Estimated by a model fitted to DFT

When the F–Cu complex (Fᵢ–Cuᵢ) in 4H-silicon carbide (P6₃mc) is calculated with estimated hybrid DFT (HSE06), the association energy (Cuᵢ¹⁺ + Fᵢ¹⁺ → (Cuᵢ-Fᵢ)²⁺, positive means attraction) is 0.08 eV.

When the vacancy–Y complex (V_Ga–Y_Ga) in monoclinic gallium(III) oxide is calculated with ML-predicted hybrid DFT (HSE06), the association energy (neutral pair from neutral constituents, positive means attraction) is 0.61 eV.